Crystal	Symmetry	Case	Theory	Energy to exchange two nearby atoms [eV]
Th3Cr6B6C4	R3m	B and Th on each other's sites, charge: 0	ML-r2SCAN meta-GGA	7.51
monoclinic FeCo6In3	P21/m	Co and Fe on each other's sites, charge: 0	ML-r2SCAN meta-GGA	-0.01
tetragonal SrAg2Cl8	I422	Ag and Sr on each other's sites, charge: 0	ML-r2SCAN meta-GGA	1.40
rhombohedral MgIr3Si7	R-3c	Ir and Si on each other's sites, charge: 0	ML-r2SCAN meta-GGA	2.31
orthorhombic BiInO3	Pnma	In and Bi on each other's sites, charge: 0	ML-r2SCAN meta-GGA	1.71
cubic ordered Hf0.25Zr0.75N	Pm-3m	Hf and Zr on each other's sites, charge: 0	ML-r2SCAN meta-GGA	-0.13
YReP2	Pnma	Re and Y on each other's sites, charge: 0	ML-r2SCAN meta-GGA	4.64
trigonal ordered AgGa0.25Al1.75	P-3m1	Al and Ga on each other's sites, charge: 0	ML-r2SCAN meta-GGA	-0.01
monoclinic Cr6Ge5	C2/m	Cr and Ge on each other's sites, charge: 0	ML-r2SCAN meta-GGA	1.55
tetragonal Zr2Co	I4/mcm	Co and Zr on each other's sites, charge: 0	ML-r2SCAN meta-GGA	2.26
monoclinic LaNbO4	C2/c	Nb and La on each other's sites, charge: 0	ML-r2SCAN meta-GGA	3.80
tetragonal Ni2Rh	I4/mmm	Rh and Ni on each other's sites, charge: 0	ML-r2SCAN meta-GGA	0.09
hexagonal InAs	P63/mmc	In and As on each other's sites, charge: 0	ML-r2SCAN+rVV10	1.99
orthorhombic LiGa3Cu4Ni4Sn4	Imm2	Cu and Sn on each other's sites, charge: 0	ML-r2SCAN meta-GGA	0.89
MgPd3	P63/mmc	Pd and Mg on each other's sites, charge: 0	ML-r2SCAN meta-GGA	0.91
hexagonal Th2AlC	P63/mmc	Al and Th on each other's sites, charge: 0	ML-r2SCAN meta-GGA	2.67
monoclinic Ta2NbSe4	C2/m	Nb and Se on each other's sites, charge: 0	ML-r2SCAN meta-GGA	5.57
triclinic CH4O7P2Pu	P-1	P and H on each other's sites, charge: 0	ML-r2SCAN meta-GGA	3.93
tetragonal As2Te3	P42/n	As and Te on each other's sites, charge: 0	ML-r2SCAN+rVV10	0.70
hexagonal SrPtGe	P-6m2	Pt and Ge on each other's sites, charge: 0	ML-r2SCAN+rVV10	1.03
tetragonal LaRu9Si4	I4/mcm	Ru and Si on each other's sites, charge: 0	ML-r2SCAN meta-GGA	1.31
NaAuHfO3	P-1	Au and Hf on each other's sites, charge: 0	ML-r2SCAN meta-GGA	3.60
orthorhombic ScNiB4	Pbam	B and Ni on each other's sites, charge: 0	ML-r2SCAN meta-GGA	2.80
tetragonal ZnSiSb2	I-42d	Si and Zn on each other's sites, charge: 0	ML-r2SCAN+rVV10	1.07
rhombohedral SnTe	-	Sn and Te on each other's sites, charge: 0	ML-r2SCAN+rVV10	1.60
Ba4K4Si2Te9	Pbam	K and Te on each other's sites, charge: 0	ML-r2SCAN+rVV10	2.97
orthorhombic Ni8AlAs2	Immm	As and Ni on each other's sites, charge: 0	ML-r2SCAN meta-GGA	2.08
hexagonal ordered In0.4Al0.6N	P63mc	In and Al on each other's sites, charge: 0	ML-r2SCAN meta-GGA	-0.49
Nb3Be2Si2	Immm	Si and Be on each other's sites, charge: 0	ML-r2SCAN meta-GGA	1.37
gamma-Ca2GeO4	-	Ge and Ca on each other's sites, charge: 0	ML-r2SCAN meta-GGA	3.86
BaZn2CoIr2Pt3	R3m	Pt and Zn on each other's sites, charge: 0	ML-r2SCAN meta-GGA	0.41
rhombohedral Ti6Co7	R-3m	Co and Ti on each other's sites, charge: 0	ML-r2SCAN meta-GGA	0.62